Estimates from a network trained on simulations for possibly hypothetical materials.

ML-r²SCAN run on PtLaGe [P-6m2] finished: bare plasma frequency ω_pl = 4.18 eV
ML-r²SCAN run on La2Mg4RhFe [Amm2] finished: bare plasma frequency ω_pl = 2.34 eV